Estimates, from a fitted model

Columns: ML-estimated formation enthalpy [eV/atom]; ML-estimated average volume per atom [Å³/atom]
platinum difluoride, -1.22, 13.64
RbBi3, -0.28, 35.1
Au4 Ti3, -0.42, 16.71
Co1 Gd1, -0.17, 20.1
F10 Ni3 Sr2, -3.02, 13.11
Cd2O, -0.73, 17.17
Ca1 Si3, -0.29, 18.84
F2 Ga1 Nd1 O2, -3.43, 12.71
GaO2N3, -0.52, 15.09
lead hexafluorosilicate (R-3m, rhombohedral), -3.05, 12.35
Br9 Ga2 Li3, -1.38, 28.4
Na4Cr2PbSO11, -1.91, 13.90
Fe2 H18 O21 Te3, -1.14, 9.08
Be1 Cs3 H5, -0.32, 23.2
O4 Si1, -1.62, 14.60
As3 K1 Se5, -0.38, 27.5
Ge3 Y1, -0.53, 19.80
O7 Sr1 V4, -2.70, 10.76
Hg1 Li2, -0.35, 17.62
Sn2Ag, -0.02, 23.9
V21Pt8, -0.39, 14.12
Os1 S4, -0.29, 20.9
NaFe(SO4)2, -1.73, 12.43
Ge2Ru, -0.27, 15.29